Sc3CoC4 on AlP(001); ML-DFT (r2SCAN); interfacial energy 0.06 J/m^2
GaPO4 (Pna21, No. 33); ML-DFT (r2SCAN); predicted electronic band gap 5.39 eV
Pt3Sn on 4H-SiC(000-1); ML-r2SCAN with HSE06 band edges (remark: this method failed a lab check); Ec − EF at the interface 0.96 eV
amorphous Y27.3Ba10Al8.2O37.1N17.4; ML-r2SCAN with HSE06's shift (remark: a learned potential made the glass; this method failed a lab check); predicted E_Tauc 3.16 eV
ZnW6O12 (R-3, No. 148), absolute temperature 300 K; ML-DFT (r2SCAN); kL (no isotope scattering) 10.2 W/(m K)
ScPO2S2 (P-1), (010) surface, from the bulk band edges; ML-r2SCAN+rVV10; ionization energy 7.00 eV
Al6TeO12 (Cmmm); ML-r2SCAN, quasi-harmonic to first order; r2SCAN-calculated average linear thermal expansivity at T = 300 K 5.4 ppm/°C
In0.5Ga0.5As0.4375P0.5625/CdS heterojunction on a (001) GaAs substrate; ML-HSE06 with spin–orbit coupling (remark: this method failed a lab check); conduction band step from In0.5Ga0.5As0.4375P0.5625 to CdS -0.49 eV
Sr2Mn4AsPN2 (Cmcm, No. 63); ML-r2SCAN and HSE06; total (electronic + ionic) dielectric constant 16.9
monolayer ZrS3 on Co(0001); ML-r2SCAN+rVV10; Wad (unrelaxed) 2.44 J/m^2
Sb2Pd3O12 (Pbcn, No. 60), neutral O vacancy, O-rich; ML-DFT (r2SCAN); defect formation energy 0.65 eV
monolayer PdS2 on PdTe2; ML-r2SCAN+rVV10 with HSE06 band edges (remark: this method failed a lab check); Ec − EF at the interface 0.73 eV
Y3Ir4Sn4 (I-43m), (110) surface; ML-DFT (r2SCAN); workfunction 3.59 eV
Y16Ga15CrO48 (P-1, No. 2), (1-45) facet; ML-DFT (r2SCAN); surface formation energy 1.50 J/m^2
C10N2SeF6 (P21, No. 4); ML-DFT (r2SCAN); average electron effective mass 4.4 mₑ
film of Ta2Si(101) on Sr3Ti2O7(001); ML-r2SCAN+rVV10 with HSE06 band edges (remark: this method failed a lab check); Ec − EF at the interface -0.01 eV
Pr5Pa3P8 (R-3m, No. 166); ML-DFT (r2SCAN); K0 96 GPa
Sb (I41/amd, No. 141), manganese dissolved at low concentration; ML-DFT (r2SCAN); heat of solution ΔH_sol from the pure element 0.14 eV
Gd2Cu2O2SeS (P4mm, No. 99), substitutional Al impurity at the Se site; ML-r2SCAN with HSE06 band edges (remark: further charges may be stable); (0/−) level relative to the valence band maximum 1.45 eV
Ca2W2N5 (C2/m, No. 12), (001) facet; ML-DFT (r2SCAN); workfunction 2.24 eV
CaCN2(01-12) with a Li3P(0001) overlayer; ML-r2SCAN+rVV10 with HSE06 band edges; valence band step from CaCN2 to Li3P 2.18 eV
amorphous SiO2/HfO2 with an oxide layer of 50% Sc and 50% Zr; ML-DFT (r2SCAN) (remark: a learned potential made the glass; this method failed a lab check; the HfO2 is largely crystalline); gate threshold voltage shift -0.088 V
Pd8AgAl2 (Immm, No. 71); ML-DFT (r2SCAN); Drude plasma frequency 4.54 eV
NH4CrF4 (P42/mbc, No. 135); ML-r2SCAN+U+rVV10; predicted electronic band gap 3.51 eV